# Approximate values from a learned model for possibly hypothetical materials

Crystal; Symmetry; Method; Electron effective mass [m_e]
KTl2Ca2F7; I4/mmm; ML-DFT-r2SCAN; 0.70